Neural-network predictions

ML-r²SCAN predicts that Yb3Ge5 on O-terminated diamond (100) has an areal energy density of the interface of -3.7 J m-2.
ML-r²SCAN predicts that MoIr on CdS (000-1) has an areal energy density of the interface of 1.2 J m-2.
ML-r²SCAN predicts that ScAs on α-Ga2O3 (0001) has an areal energy density of the interface of -2.5 J m-2.
ML-r²SCAN gives TaSi2 on GaN (000-1) an areal energy density of the interface of 1.8 J m-2.
ML-r²SCAN predicts that Zr on Ge (100) has an areal energy density of the interface of -2.0 J m-2.
ML-r²SCAN predicts that Nb6C5 on ZnSe(001) has an areal energy density of the interface of 0.9 J m-2.
ML-r²SCAN gives HfRh3 on ZnS (001) an areal energy density of the interface of 0.4 J m-2.
ML-r²SCAN gives V3Pd on AlN (000-1) an areal energy density of the interface of 2.3 J m-2.
ML-r²SCAN predicts that Mg2La on GaAs (100) has an areal energy density of the interface of -1.5 J m-2.
ML-r²SCAN gives Nb3Os on Si(001) an areal energy density of the interface of 0.4 J m-2.
ML-r²SCAN gives ScCu on InGaAs2 (110) an areal energy density of the interface of -1.1 J m-2.
ML-r²SCAN gives Nb3Pb on AlGaN2(0001) an areal energy density of the interface of 0.6 J m-2.
ML-r²SCAN predicts that Ta2Si on InAs (100) has an areal energy density of the interface of 1.1 J m-2.
ML-r²SCAN predicts that ZrRu2 on AlSb(110) has an areal energy density of the interface of 0.4 J m-2.
ML-r²SCAN gives PdSb2 on Ge (110) an areal energy density of the interface of 0.7 J m-2.
ML-r²SCAN gives NbCr2 on Ge(110) an areal energy density of the interface of 0.6 J m-2.
ML-r²SCAN predicts that Y3Si5 on AlGaN2(000-1) has an areal energy density of the interface of 0.3 J m-2.
ML-r²SCAN predicts that Fe5Si3 on Si (110) has an areal energy density of the interface of 1.8 J m-2.
ML-r²SCAN gives NiAs2 on CdSe (000-1) an areal energy density of the interface of 1.0 J m-2.
ML-r²SCAN gives LaZn on AlAs (001) an areal energy density of the interface of -1.2 J m-2.
ML-r²SCAN predicts that Yb3Si5 on GaP (100) has an areal energy density of the interface of 0.0 J m-2.
ML-r²SCAN predicts that Hf5Si3 on Si (110), with Sb segregation has an areal energy density of the interface of 1.0 J m-2.
ML-r²SCAN gives RhTe2 on Si (100), with Te segregation an areal energy density of the interface of 0.6 J m-2.
ML-r²SCAN gives CoSi on AlGaN2(0001) an areal energy density of the interface of 2.0 J m-2.